ML estimates for known or invented materials.

MgF2(100) (P42/mnm)/ZnGeN2(010) (Pna21) heterojunction, coincidence cell 2 | ML-r2SCAN+rVV10 with HSE06 band edges | valence band lineup (MgF2 measured from ZnGeN2): -4.06 eV
Fm-3m NaCl(100) on R-3m NaInSe2(11-20) | ML-r2SCAN+rVV10 with HSE06 band edges | valence band lineup (NaCl measured from NaInSe2): -2.25 eV
Ag3PO4(110) (P-43n)/GaSb(110) (F-43m) heterojunction | ML-r2SCAN+rVV10 with HSE06 band edges | valence band lineup (Ag3PO4 measured from GaSb): -1.62 eV
P42/mnm MgF2(100) on R-3m KErS2(0001) | ML-r2SCAN+rVV10 with HSE06 band edges (remark: 4f levels left out) | valence band lineup (MgF2 measured from KErS2): -7.25 eV
PrN(100) (Fm-3m)/CaZn2P2(10-11) (P-3m1) heterojunction | ML-r2SCAN+rVV10 with HSE06 band edges (remark: 4f levels left out) | valence band lineup (PrN measured from CaZn2P2): -0.63 eV
HfZrO4(001) (P21) [ferroelectric hafnia (100)]/Pr2O2S(0001) (P-3m1) heterojunction | ML-r2SCAN+rVV10 with HSE06 band edges (remark: 4f levels left out) | valence band lineup (HfZrO4 measured from Pr2O2S): -1.32 eV
Si(110) (Fd-3m)/K2Pt(110) (Fm-3m) heterojunction, coincidence cell 2 | ML-r2SCAN+rVV10 with HSE06 band edges | valence band lineup (Si measured from K2Pt): 1.16 eV
R3c BiFeO3(11-20) on P42/mnm SnO2(100), fit 3 | ML-r2SCAN+rVV10 with HSE06 band edges | valence band lineup (BiFeO3 measured from SnO2): 0.95 eV
La2Si2O7(011) (P21/c)/SrO(100) (Fm-3m) heterojunction | ML-r2SCAN+rVV10 with HSE06 band edges | valence band lineup (La2Si2O7 measured from SrO): -1.04 eV
Fm-3m CaS(100) on P-3m1 HfS2(0001) | ML-r2SCAN+rVV10 with HSE06 band edges | valence band lineup (CaS measured from HfS2): 1.15 eV
BaSiO3(001) (P212121)/SrF2(111) (Fm-3m) heterojunction | ML-r2SCAN+rVV10 with HSE06 band edges | valence band lineup (BaSiO3 measured from SrF2): 2.50 eV
TlErS2(0001) (R-3m)/Bi2In4S9(101) (P21/m) heterojunction | ML-r2SCAN+rVV10 with HSE06 band edges (remark: 4f levels left out) | valence band lineup (TlErS2 measured from Bi2In4S9): 1.47 eV